Compound  Space group  Case  Functional  Remark  Depth ΔE of the deepest defect level from the closer of Ec and Ev [eV]
Zn6VO4(PO4)3  P1  W on V's site  ML-r2SCAN, against HSE06's band edges  -  1.38
Cd₂Ba₂As₂S  R3̄m, No. 166  Hᵢ center  ML-r2SCAN, against HSE06's band edges  -  0.312
Ga₅As₃S₃  Pmm2, No. 25  Hᵢ center  ML-r2SCAN+rVV10, against HSE06's band edges  -  0.301
VScO₄  I4₁/amd, No. 141  Cr(Sc) center  ML-r2SCAN, against HSE06's band edges  -  1.29
Ga7AlAs8  F-43m  interstitial N  ML-r2SCAN+rVV10, against HSE06's band edges  -  0.52
Ti₃O₃N₂  Cmcm, No. 63  Pd(Ti) center  ML-r2SCAN, against HSE06's band edges  -  1.18
Sn₂ZnCdSb₄  I4̄, No. 82  Niᵢ center  ML-r2SCAN+rVV10, against HSE06's band edges  -  0.097
Hf₂N₂IBr  P2₁/m, No. 11  Sb(N) center  ML-r2SCAN+rVV10, against HSE06's band edges  -  0.90
CdMgGe₂P₄  I4̄, No. 82  Rh(P) center  ML-r2SCAN, against HSE06's band edges  -  0.78
Bi₅La₃O₈I₄Cl₄  Pmm2, No. 25  Pb(Bi) center  ML-r2SCAN+rVV10, against HSE06's band edges  -  0.363
CuIn5Se4S4  P-42m  S vacancy  ML-r2SCAN+rVV10, against HSE06's band edges  -  0.354
In3AlP4  P-43m  Fe on In's site  ML-r2SCAN, against HSE06's band edges  -  0.69
Zn₂HgTe₃  Cc, No. 9  Nᵢ center  ML-r2SCAN+rVV10, against HSE06's band edges  -  0.469
TiCa₂Se₄  Pbca, No. 61  Mo(Ti) center  ML-r2SCAN+rVV10, against HSE06's band edges  -  0.61
C4H5N3S  P21/c  Si on N's site  ML-r2SCAN, against HSE06's band edges  -  1.77
olivine ZnEr₂S₄  -  Ag(Zn) center  ML-r2SCAN, against HSE06's band edges  4f levels left out  0.69
ZnCdSi₂P₄  I4̄, No. 82  Mgᵢ center  ML-r2SCAN, against HSE06's band edges  -  0.412
Hf₂CN₄  P3̄m1, No. 164  Ni(Hf) center  ML-r2SCAN, against HSE06's band edges  -  1.23
Al₃YN₄  Cm, No. 8  Be(Al) center  ML-r2SCAN, against HSE06's band edges  -  1.23
TaON  C2/m, No. 12  Asᵢ center  ML-r2SCAN, against HSE06's band edges  -  1.08
wurtzite-derived WZn₃N₄  -  Mo(W) center  ML-r2SCAN, against HSE06's band edges  -  0.487
WO3  Pnma  Ti on W's site  ML-r2SCAN, against HSE06's band edges  -  1.28
Cd₃Ge₂Pb₃Se₉  P1̄, No. 2  Cdᵢ center  ML-r2SCAN, against HSE06's band edges  -  0.56
Be₇HgS₈  F4̄3m, No. 216  Kᵢ center  ML-r2SCAN+rVV10, against HSE06's band edges  -  0.69
AlZn₂CuSe₄  I4̄2m, No. 121  Siᵢ center  ML-r2SCAN, against HSE06's band edges  -  1.06
IrY₃O₆  R3̄, No. 148  V(Ir) center  ML-r2SCAN, against HSE06's band edges  -  1.12
CdTe  P6₃mc, No. 186  Asᵢ center  ML-r2SCAN, against HSE06's band edges  -  0.66
ordered Ge₀.₅Si₀.₅O₂  P3₁21, No. 152  Clᵢ center  ML-r2SCAN, against HSE06's band edges  -  2.68
InBe₂CuTe₄  I4̄2m, No. 121  Niᵢ center  ML-r2SCAN, against HSE06's band edges  -  0.57
Ag2CdSiSe4  I-42m  P on Se's site  ML-r2SCAN+rVV10, against HSE06's band edges  -  0.53
ZrO2  Pca21  interstitial H  ML-r2SCAN, against HSE06's band edges  -  1.53
ZnSe  P6₃mc, No. 186  Coᵢ center  ML-r2SCAN, against HSE06's band edges  -  0.70